Surrogate-model predictions

With surrogate HSE06 hybrid DFT, we obtain for the copper–selenium complex (CuZr–SeO) in monoclinic zirconium dioxide (remark: shallow levels aren't counted) a transition level above valence band (+3/+2) of 1.23 eV.